Every entry in this file is a machine-learned estimate of what the listed functional would return, not a calculated or measured result. Some random noise has been added.

The short answer is that the ML-estimated HSE06 hybrid DFT binding energy of the complex (isolated defects minus complex) for neutral pair from neutral constituents for a defect pair of yttrium substituting for gallium and a tungsten interstitial in alpha-GaN is about 0.61 eV.
Next is the V$_\text{C}$–Pt$_\text{Si}$ pair in 4H-SiC (P6$_{3}$mc, no. 186), where ML-estimated HSE06 hybrid DFT puts the binding energy of the complex (> 0 is attractive) for neutral pair from neutral constituents at about 5.84 eV.
Next is the sulfur-tungsten pair (S_As–W_i) in B3 aluminum arsenide, where ML-estimated HSE06 hybrid DFT puts the binding energy of the complex for neutral defects (isolated defects minus complex) at about -0.1 eV.
Here the binding energy (positive means attraction) for neutral pair from neutral constituents for H on N's site next to Sb on Ga's site in wurtzite GaN (P63mc) is given by ML-estimated HSE06 hybrid DFT as 3.1 eV.
The predicted binding energy (positive if they attract) (between neutral defects) for the arsenic vacancy paired with arsenic-site hydrogen in B3 AlAs, using ML-estimated HSE06 hybrid DFT, is 2.1 eV.
The ML-estimated HSE06 hybrid DFT number for the binding energy (positive if they attract) (between neutral defects) of the S_O–Ga_Sr center in tetragonal O3SrTi (I4/mcm) is 1.95 eV.
The ML-estimated HSE06 hybrid DFT number for the Eb (positive if bound) for neutral pair from neutral constituents of the sodium interstitial adjacent to a chlorine substitutional on tellurium in zinc-blende CdTe is about 0.5 eV.
If ML-estimated HSE06 hybrid DFT is used for a nearest-neighbor Be_{Cu}–Zn_{i} pair in cuprite Cu2O, the resulting pairing energy (neutral pair from neutral constituents, > 0 is attractive) is 1.8 eV.
ML-estimated HSE06 hybrid DFT puts the association energy (positive if bound) for neutral defects for the complex formed by Co at an interstitial site and N at an interstitial site (Coᵢ–Nᵢ) in cubic gallium arsenide at 2.3 eV.
The ML-estimated HSE06 hybrid DFT result for the E_bind (isolated defects minus complex) for neutral defects of In on Zr's site next to Sn on Zr's site in monoclinic ZrO2 (P21/c) is about 0.9 eV.
The ML-estimated HSE06 hybrid DFT prediction for the complex binding energy (neutral defects, positive = bound) of the Sc-Hf pair (Sc_{i}–Hf_{Cd}) in cubic CdTe is 0.2 eV.
Based on ML-estimated HSE06 hybrid DFT, the binding energy of the complex (energy released on pairing) for neutral defects for the sodium–oxygen complex (Na_i–O_As) in zinc-blende gallium(III) arsenide is estimated at 0.9 eV.
If ML-estimated HSE06 hybrid DFT is used for substitutional Si on the O site neighboring substitutional Au on the In site (SiO–AuIn) in monoclinic InGaZnO4 (P2/m, ordered mixed crystal), the resulting pairing energy (energy released on pairing) for neutral pair from neutral constituents is 3.80 eV.
Evaluating the binding energy E_b (energy released on pairing) for neutral pair from neutral constituents for substitutional molybdenum on the aluminum site paired with an interstitial gold atom in θ-Al2O3 (C2/m) with ML-estimated HSE06 hybrid DFT gives 0.9 eV.
The ML-estimated HSE06 hybrid DFT result for the pairing energy (neutral defects, positive = bound) of a barium–vacancy defect pair (Ba_La–V_Al) in rhombohedral LaAlO₃ (R3̄c, No. 167) is -0.7 eV.
At the ML-estimated HSE06 hybrid DFT level, the binding energy (isolated defects minus complex) for neutral pair from neutral constituents for the O-S pair (O_{N}–S_{N}) in hexagonal boron nitride is 1.7 eV.
